# Predictions of a model fitted to DFT for materials that may not exist (not simulated directly)

Task: estimate the ML-r²SCAN with HSE06 band edges result for the TaNi2/silicon(111) contact (remark: this method failed a lab check).
Answer: electron barrier 0.54 eV

Q: What does ML-r²SCAN with HSE06 band edges give for the V3Ge/c-BN(001) contact (remark: this method failed a lab check)?
A: The electron barrier is 3.24 eV.

Task: estimate the ML-r²SCAN with HSE06 band edges result for the vanadium aluminum carbide/zinc selenide (001) contact (remark: this method failed a lab check).
Answer: electron barrier 0.94 eV

Task: estimate the ML-r²SCAN with HSE06 band edges result for VPt2 on InP(001) (remark: this method failed a lab check).
Answer: electron barrier 0.43 eV

Task: estimate the ML-r²SCAN with HSE06 band edges result for the chromium monosilicide/silicon(100) contact, with segregated Ga (remark: this method failed a lab check).
Answer: electron barrier 0.64 eV

Q: What does ML-r²SCAN with HSE06 band edges give for the Ni3Sn4/AlGaN2(0001) contact (remark: this method failed a lab check)?
A: The electron barrier is 1.71 eV.

Q: What does ML-r²SCAN with HSE06 band edges give for the RhBi/4H-SiC(000-1) contact (remark: this method failed a lab check)?
A: The electron barrier is 1.27 eV.

Task: estimate the ML-r²SCAN with HSE06 band edges result for the Ni3Sn4/cadmium sulfide (10-10) contact (remark: this method failed a lab check).
Answer: electron barrier 0.33 eV

Task: estimate the ML-r²SCAN with HSE06 band edges result for the Pt2Sn3/zinc oxide (000-1) contact (remark: this method failed a lab check).
Answer: electron barrier 0.45 eV

Q: What does ML-r²SCAN with HSE06 band edges give for the trinickel boride/Ga2AsSb(001) contact (remark: this method failed a lab check)?
A: The electron barrier is 0.18 eV.

Task: estimate the ML-r²SCAN with HSE06 band edges result for the diyttrium carbide/silicon(100) contact, with segregated Ga (remark: this method failed a lab check).
Answer: electron barrier 0.23 eV

Q: What does ML-r²SCAN with HSE06 band edges give for the HfOs/zinc telluride (001) contact (remark: this method failed a lab check)?
A: The electron barrier is 1.18 eV.